According to ML-r²SCAN+rVV10, the (110) surface plane of ZnCa3Se4 [I-42m, No. 121] has a surface energy of 0.53 J/m².

At the ML-DFT-PBEsol level, the (0001) surface plane of VNbPC [P-3m1, No. 164] shows a surface energy of 2.24 J/m².

At the ML-r²SCAN+rVV10 level, the (20-1) surface plane of InPb4Te5 [C2/m, No. 12] shows a surface energy of 0.35 J/m².

At the ML-DFT-r2SCAN level, the (101) surface plane of Tl4AuDy5 [P4/mmm, No. 123] shows a surface energy of 1.02 J/m².

At the ML-DFT-r2SCAN level, the (11-21) surface plane of IrRu6W [P-6m2, No. 187] shows a surface energy of 3.10 J/m².

At the ML-DFT-PBEsol level, the (110) surface of Sm3Fe2Ge7 [Cmmm] shows a surface energy of 1.22 J/m².

According to ML-DFT-r2SCAN, the (001) surface plane of CuCoGaZnMg2 [P2_1/m, No. 11] has a surface energy of 1.15 J/m².

At the ML-DFT-r2SCAN level, the (40-1) surface of CdAl4O7 [C2/c] shows a surface energy of 1.44 J/m².

According to ML-DFT-r2SCAN, the (001) surface plane of ZrIr5NiCu3 [Pm, No. 6] has a surface energy of 1.95 J/m².

At the ML-DFT-r2SCAN level, the (100) surface plane of Co2CaAs2 [I4/mmm, No. 139] shows a surface energy of 0.96 J/m².

According to ML-DFT-r2SCAN, the (10-11) surface plane of Cd12LaGe3NTe15 [R3m, No. 160] has a surface energy of 0.26 J/m².

According to ML-r²SCAN+rVV10, the (11-20) surface plane of NbB [P-6m2, No. 187] has a surface energy of 3.54 J/m².